Estimated by a model fitted to DFT

## cubic TiN(100)/wurtz-stannite Cu2MgSiS4(010) junction
estimated r²SCAN+rVV10 results
remark: this method failed a lab check: work of separation
work of separation W_sep: 0.66 J m⁻²

## Sc(0001)/N-terminated MoN(11−20) interface
estimated r²SCAN+rVV10 results
remark: this method has passed no lab check, and failed one on pairs that react
work of separation W_sep: 5.61 J m⁻²

## Pm-3m ZrRh3(110) on P4/nmm TaMoN(001)
estimated r²SCAN+rVV10 results
work of separation W_sep: 2.81 J m⁻²

## hexagonal NbSi2(10-10)/tetragonal Ta2Ni(101) junction
estimated r²SCAN+rVV10 results
work of separation W_sep: 4.96 J m⁻²

## hexagonal Nb5N6(0001)/tetragonal CoGa3(111) junction
estimated r²SCAN+rVV10 results
work of separation W_sep: 2.46 J m⁻²

## Cd(0001)/Y2SiO5(001) interface
estimated r²SCAN+rVV10 results
remark: this method failed a lab check: a work of adhesion's change between two substrates
work of separation W_sep: 0.63 J m⁻²

## Pt3Sn(111)/TaSi2(10−11) interface
estimated r²SCAN+rVV10 results
remark: this method has passed no lab check, and failed one on pairs that react
work of separation W_sep: 3.47 J m⁻²

## Ir(001)/YSi(111) interface
estimated r²SCAN+rVV10 results
remark: this method has passed no lab check, and failed one on pairs that react
work of separation W_sep: 4.49 J m⁻²

## Fd-3m La2Hf2O7(110) on P42/mnm MgF2(100)
estimated r²SCAN+rVV10 results
work of separation W_sep: 0.67 J m⁻²

## tetragonal Sr2Nb5O9(001)/orthorhombic V3B4(001) junction
estimated r²SCAN+rVV10 results
work of separation W_sep: 4.44 J m⁻²

## bcc Ta(110)/monoclinic CaGa4O7(110) junction
estimated r²SCAN+rVV10 results
remark: this method failed a lab check: work of separation
work of separation W_sep: 2.57 J m⁻²

## P63/mmc Re(10-11) on Fm-3m Ar(110)
estimated r²SCAN+rVV10 results
remark: this method failed a lab check: work of separation
work of separation W_sep: 0.1 J m⁻²